Rough figures, taken from calculations and perturbed at random

[approximate HSE06] cubic scandia, pair made of a substitutional fluorine impurity at the oxygen site and a substitutional nitrogen impurity at the oxygen site (remark: the host may rearrange around F_O–N_O(+5)): Eb (isolated defects minus complex) for Fermi level at the host's own trapped hole's level = -0.82 eV
[approximate HSE06] hafnon (hafnium silicate), pair made of a silicon-on-hafnium antisite defect and the hydrogen interstitial: Eb (isolated defects minus complex) for neutral pair from neutral constituents = 2.91 eV
[approximate HSE06] zinc oxide, oxygen divacancy (remark: v_O–v_O(+4) may not be converged): Eb (isolated defects minus complex) for Vac_{O} (q = +2) + Vac_{O} (q = +2) → (Vac_{O}–Vac_{O}) (q = +4) = -1.23 eV
[approximate HSE06] 2H-tungsten diselenide [P63/mmc], pair made of a substitutional chlorine impurity at the selenium site and a selenium vacancy defect: Eb (isolated defects minus complex) for Cl_{Se} (q = 0) + Vac_{Se} (q = -1) → (Cl_{Se}–Vac_{Se}) (q = -1) = 0.72 eV
[approximate HSE06] monoclinic HfO2 [P21/c], Al on Hf's site next to interstitial Cu: Eb (isolated defects minus complex) for Al_{Hf} (q = -1) + Cu_{i} (q = +1) → (Al_{Hf}–Cu_{i}) (q = 0) = 0.93 eV
[approximate HSE06] monoclinic zirconium dioxide, pair made of a substitutional titanium impurity at the zirconium site and a zirconium vacancy defect (remark: the host may rearrange around Ti_Zr–v_Zr(-2); Ti_Zr–v_Zr can rearrange into a lower defect; the host may rearrange around v_Zr(-2); v_Zr can rearrange into a lower defect): Eb (isolated defects minus complex) for Ti_{Zr} (q = 0) + Vac_{Zr} (q = -2) → (Ti_{Zr}–Vac_{Zr}) (q = -2) = 0.86 eV
[approximate HSE06] beta-gallium(III) oxide, pair made of a substitutional aluminum impurity at the gallium site and a substitutional sulfur impurity at the oxygen site: Eb (isolated defects minus complex) for Al_{Ga} (q = 0) + S_{O} (q = 0) → (Al_{Ga}–S_{O}) (q = 0) = -0.35 eV
[approximate HSE06] bixbyite indium(III) oxide, pair made of a substitutional magnesium impurity at the indium site and a substitutional nitrogen impurity at the oxygen site: Eb (isolated defects minus complex) for Mg_{In} (q = -1) + N_{O} (q = 0) → (Mg_{In}–N_{O}) (q = -1) = -0.08 eV
[approximate HSE06] germanium, carbon-vacancy complex: Eb (isolated defects minus complex) for Fermi level in the middle of the gap = 0.16 eV
[approximate HSE06] IGZO [P2/m], pair made of a substitutional aluminum impurity at the gallium site and a substitutional nitrogen impurity at the oxygen site, an ordered alloy (remark: the host may rearrange around N_O(+2)): Eb (isolated defects minus complex) for Al_{Ga} (q = 0) + N_{O} (q = +2) → (Al_{Ga}–N_{O}) (q = +2) = 0.83 eV
[approximate HSE06] disilicon dinitride oxide [Cmc21], pair made of a nitrogen-on-oxygen antisite defect and an oxygen vacancy defect: Eb (isolated defects minus complex) for N_{O} (q = 0) + Vac_{O} (q = +1) → (N_{O}–Vac_{O}) (q = +1) = 0.74 eV
[approximate HSE06] HfZrO4 [Pc], W on Hf's site next to Y on Zr's site, an ordered alloy (remark: some electrons of W_Hf–Y_Zr(-5) may be the host's own; some electrons of W_Hf(-4) may be the host's own): Eb (isolated defects minus complex) for W_{Hf} (q = -4) + Y_{Zr} (q = -1) → (W_{Hf}–Y_{Zr}) (q = -5) = -0.21 eV